At the ML-r2SCAN+rVV10 level, the Cu3Au(111)/ZrSi(210) interface (remark: this method failed a lab check) shows a work of adhesion Wad (at most 2γ_metal) of 2.76 J/m².
According to ML-r2SCAN+rVV10, Ir(111) on TeO2(101) (paratellurite structure) (remark: this method failed a lab check) has a work of adhesion Wad (at most 2γ_metal) of 1.04 J/m².
At the ML-r2SCAN+rVV10 level, the Sr(111)/WSi2(101) interface (remark: this method failed a lab check) shows a work of adhesion Wad (at most 2γ_metal) of 0.84 J/m².
According to ML-r2SCAN+rVV10, the Pt(001)/IrO2(100) interface (remark: this method failed a lab check) has a work of adhesion Wad (at most 2γ_metal) of 2.60 J/m².
According to ML-r2SCAN+rVV10, the Sn(100)/Zr-terminated CaZrO3(010) interface (remark: this method failed a lab check) has a work of adhesion Wad (at most 2γ_metal) of 0.71 J/m².
At the ML-r2SCAN+rVV10 level, the La(111)/Ta2O5(111) interface (remark: this method failed a lab check) shows a work of adhesion Wad (at most 2γ_metal) of 1.70 J/m².
At the ML-r2SCAN+rVV10 level, the Rh(001)/LaScO3(100) interface (remark: this method failed a lab check) shows a work of adhesion Wad (at most 2γ_metal) of 1.89 J/m².
At the ML-r2SCAN+rVV10 level, the Cr(110)/Mo-terminated MoB2(0001) interface (remark: this method failed a lab check) shows a work of adhesion Wad (at most 2γ_metal) of 4.84 J/m².
According to ML-r2SCAN+rVV10, the Ni(111)/Ru-terminated RuSi(111) interface (remark: this method failed a lab check) has a work of adhesion Wad (at most 2γ_metal) of 3.86 J/m².
According to ML-r2SCAN+rVV10, the Ag(001)/MoSi2(001) interface (remark: this method failed a lab check) has a work of adhesion Wad (at most 2γ_metal) of 2.21 J/m².
According to ML-r2SCAN+rVV10, the Cd(0001)/LiF(001) interface (remark: this method failed a lab check) has a work of adhesion Wad (at most 2γ_metal) of 0.280 J/m².
According to ML-r2SCAN+rVV10, the Ni(111)/NaTaO3(010) interface (remark: this method failed a lab check) has a work of adhesion Wad (at most 2γ_metal) of 0.78 J/m².
According to ML-r2SCAN+rVV10, the AgMg(110)/β-gallia-type Ga2O3(010) interface (remark: this method failed a lab check) has a work of adhesion Wad (at most 2γ_metal) of 2.00 J/m².
According to ML-r2SCAN+rVV10, the Al3Sc(111)/Sr2TiO4(001) interface (remark: this method failed a lab check) has a work of adhesion Wad (at most 2γ_metal) of 1.15 J/m².
According to ML-r2SCAN+rVV10, Rh(001) on TaN-ended Ta2N(10−11) (ε-Fe2N structure) (remark: this method failed a lab check) has a work of adhesion Wad (at most 2γ_metal) of 4.17 J/m².
At the ML-r2SCAN+rVV10 level, the Pb(111)/CaSnO3(001) interface (remark: this method failed a lab check) shows a work of adhesion Wad (at most 2γ_metal) of 0.69 J/m².
At the ML-r2SCAN+rVV10 level, Pt(111) on SrF2(111) (fluorite structure) (remark: this method failed a lab check) shows a work of adhesion Wad (at most 2γ_metal) of 0.53 J/m².
According to ML-r2SCAN+rVV10, the Ca(001)/MgF2(110) interface (remark: this method failed a lab check) has a work of adhesion Wad (at most 2γ_metal) of 0.70 J/m².
According to ML-r2SCAN+rVV10, Co(0001) on LaInO3(010) (orthorhombic perovskite structure) (remark: this method failed a lab check) has a work of adhesion Wad (at most 2γ_metal) of 2.36 J/m².
According to ML-r2SCAN+rVV10, the Ni(111)/CaF2(111) interface (remark: this method failed a lab check) has a work of adhesion Wad (at most 2γ_metal) of 0.53 J/m².
According to ML-r2SCAN+rVV10, CuAu(101) on BaO-ended BaZrO3(001) (cubic perovskite structure) (remark: this method failed a lab check) has a work of adhesion Wad (at most 2γ_metal) of 0.82 J/m².
At the ML-r2SCAN+rVV10 level, the RuAl(110)/K-terminated KMgF3(001) interface (remark: this method failed a lab check) shows a work of adhesion Wad (at most 2γ_metal) of 0.338 J/m².
According to ML-r2SCAN+rVV10, the Co(0001)/W2C(111) interface (remark: this method failed a lab check) has a work of adhesion Wad (at most 2γ_metal) of 3.78 J/m².
At the ML-r2SCAN+rVV10 level, the Ir(001)/Sn-terminated Zr2SnC(0001) interface (remark: this method failed a lab check) shows a work of adhesion Wad (at most 2γ_metal) of 4.40 J/m².